Machine-learning estimates, not calculations

formula & space group & case & method & result \\
\hline
monoclinic HfO2 & P21/c & As on O's site next to C on Hf's site & ML-estimated HSE06 & binding energy of the complex (isolated defects minus complex) for (As$_{O}$–C$_{Hf}$)′′′ from As$_{O}$′ + C$_{Hf}$′′ 1.85 eV \\
α-quartz SiO$_2$ & #154 & Al-Be pair (AlSi–BeSi) & ML-HSE06 & binding energy of the complex (isolated defects minus complex) for (Al$_{Si}$–Be$_{Si}$)′′ from Al$_{Si}$′ + Be$_{Si}$′ -0.33 eV \\